Rough figures, taken from calculations and perturbed at random.

For reference, the approximate HSE06 (Ansatz, on a learned potential's structure, coarse mesh) per-defect segregation energy for a Σ = 5 (210) coincidence-site-lattice boundary in Cu with C occupying interstitial void 2 in a 2-fold cell is -0.98 eV.
At the approximate PBE0 level, the ε(−/0) − E<sub>v</sub> for a Li atom occupying a Zn lattice site adjacent to an In vacancy defect (Li<sub>Zn</sub>–Vac<sub>In</sub>) in InGaZnO<sub>4</sub> (P2/m, monoclinic, ordered mixed crystal) (remark: Li_Zn–v_In(0) can rearrange into a lower defect; the host may rearrange around Li_Zn–v_In(0); the host may rearrange around Li_Zn–v_In(-1); Li_Zn–v_In can rearrange into a lower defect) is about 1.41 eV.
According to approximate r²SCAN, the ΔE<sub>m</sub> for migration in the (0 0 1) plane for Hf diffusing interstitially in rhombohedral YOF (charge state +4) (remark: r2SCAN's barrier changed by +0.34 eV from the smaller supercell to the larger, so it may not be converged in the cell's size; In r2SCAN the search met a form with two or more host atoms on other elements' sites, 3.1 eV under the path's top; The lowest form's or the saddle's largest moves, in the smaller cell and then in HSE06, add up to over 0.8 Å, so HSE06's value is less sure) equals 3.6 eV.
The approximate PBE0 value of the ε(0/+) − E<sub>v</sub> for an Al atom occupying a Zr lattice site adjacent to a Ta atom occupying a Hf lattice site (Al<sub>Zr</sub>–Ta<sub>Hf</sub>) in HfZrO<sub>4</sub> (Pc, monoclinic, ordered mixed crystal) is 1.41 eV.
When a C atom occupying a Si lattice site adjacent to a S atom occupying an O lattice site (C<sub>Si</sub>–S<sub>O</sub>) in α-quartz SiO<sub>2</sub> (P3<sub>2</sub>21, trigonal) (remark: C_Si–S_O can rearrange into a lower defect) is treated with approximate r²SCAN, the ε(−/0) − E<sub>v</sub> is 6.06 eV.
The approximate HSE number for the pairing energy (energy released on pairing) for p-type limit, E<sub>F</sub> = E<sub>v</sub> of Hf on Al's site next to S on N's site in wurtzite AlN (P63mc) is -0.5 eV.
